| Formula | Method | Remark | Work of separation [J/m²] |
|---|---|---|---|
| Pnma PtSi(100) on I4/mmm In(101) | ML-r2SCAN+rVV10 | this method failed a lab check | 1.96 |